compound & functional & remark & p-type SBH [eV] \\
\hline
Hf₂Ga₃–Si(111) interface, with Cl segregated at the interface & ML-r2SCAN with HSE06 band edges & this method failed a lab check & 0.76 \\
Zr6FeAl2 on Si(001) & ML-r2SCAN with HSE06 band edges & this method failed a lab check & 0.88 \\